{"formula": "cubic C(100)/HgCdO2(11-1) interface", "xc": "ML-r2SCAN+rVV10 with HSE06 band edges", "ΔEv (C relative to HgCdO2) [eV]": 0.4}